# Properties predicted by machine learning for materials that may not exist (not simulated directly)

ML-r²SCAN, quasi-harmonic to first order run on CaCu2Ga (space group Pmmn) finished: mean linear thermal expansion at 300 K by r2SCAN = 17 10⁻⁶/K
ML-r²SCAN+U run on Sr3Fe3NbY2O14 (space group P321) finished: mean linear thermal expansion at 300 K = 9 ppm/K
ML-r²SCAN, quasi-harmonic to first order run on hexagonal Cu3In (space group P6_3/mmc, hexagonal) finished: mean linear thermal expansion at 300 K by r2SCAN = 18 10⁻⁶/K
ML-r2SCAN run on monoclinic Cu3V2O8 (space group P2_1/c, monoclinic) finished: mean linear thermal expansion at 300 K = 9 ppm/K
ML-r2SCAN run on trigonal Mg2SeS (space group P3m1, trigonal) finished: mean linear thermal expansion at 300 K = 6 ppm/K
ML-r2SCAN run on tetragonal ZrSn2GePb4O12 (space group I4mm, tetragonal) finished: mean linear thermal expansion at 300 K = 7 ppm/K
ML-r2SCAN run on orthorhombic Sn7TiO16 (space group Immm, orthorhombic) finished: mean linear thermal expansion at 300 K = 4 ppm/K
ML-r2SCAN run on rhombohedral Y6UO12 (space group R-3, rhombohedral) finished: mean linear thermal expansion at 300 K = 8 ppm/K
ML-r²SCAN, quasi-harmonic to first order run on Mg2V2Ga13Co9Sn2 (space group P2/m) finished: mean linear thermal expansion at 300 K by r2SCAN = 14 10⁻⁶/K
ML-r2SCAN run on tetragonal CaMg2Si2 (space group P4/mmm, tetragonal) finished: mean linear thermal expansion at 300 K = 15 ppm/K
ML-r²SCAN, quasi-harmonic to first order run on monoclinic YHf8Ga3 (space group C2/m, monoclinic) finished: mean linear thermal expansion at 300 K by r2SCAN = 9 10⁻⁶/K
ML-r²SCAN, quasi-harmonic to first order run on tetragonal V2Si (space group I4/mcm, tetragonal) finished: mean linear thermal expansion at 300 K by r2SCAN = 7 10⁻⁶/K
ML-r²SCAN, quasi-harmonic to first order run on monoclinic ZnP4 (space group P2_1/c, monoclinic) finished: mean linear thermal expansion at 300 K by r2SCAN = 12 10⁻⁶/K
ML-r2SCAN run on rhombohedral In6MoO12 (space group R-3, rhombohedral) finished: mean linear thermal expansion at 300 K = 10 ppm/K
ML-r²SCAN, quasi-harmonic to first order run on triclinic V3Ni3Bi2PC (space group P1, triclinic) finished: mean linear thermal expansion at 300 K by r2SCAN = 10 10⁻⁶/K
ML-r2SCAN run on tetragonal LaCr2In2 (space group I4/mmm, tetragonal) finished: mean linear thermal expansion at 300 K = 14 ppm/K
ML-r²SCAN, quasi-harmonic to first order run on RuSe2 (space group Pa-3) finished: mean linear thermal expansion at 300 K by r2SCAN = 7 10⁻⁶/K
ML-r²SCAN, quasi-harmonic to first order run on monoclinic CaZn2In (space group Cm, monoclinic) finished: mean linear thermal expansion at 300 K by r2SCAN = 20 10⁻⁶/K
ML-r²SCAN, quasi-harmonic to first order run on tetragonal Sr2ZrO4 (space group I4/mmm, tetragonal) finished: mean linear thermal expansion at 300 K by r2SCAN = 10 10⁻⁶/K
ML-r²SCAN+rVV10 run on monoclinic CsSr4YAs4 (space group P2_1/c, monoclinic) finished: mean linear thermal expansion at 300 K = 12 ppm/K
ML-r²SCAN, quasi-harmonic to first order run on GdTaO4 (space group Cmc21) finished: mean linear thermal expansion at 300 K by r2SCAN = 7 10⁻⁶/K
ML-r²SCAN, quasi-harmonic to first order run on triclinic AlTiOF5 (space group P1, triclinic) finished: mean linear thermal expansion at 300 K by r2SCAN = 21 10⁻⁶/K
ML-r2SCAN run on monoclinic Al3Tl4MoC (space group Pm, monoclinic) finished: mean linear thermal expansion at 300 K = 18 ppm/K
ML-r²SCAN, quasi-harmonic to first order run on tetragonal TmZrHO3 (space group P4/n, tetragonal) finished: mean linear thermal expansion at 300 K by r2SCAN = 9 10⁻⁶/K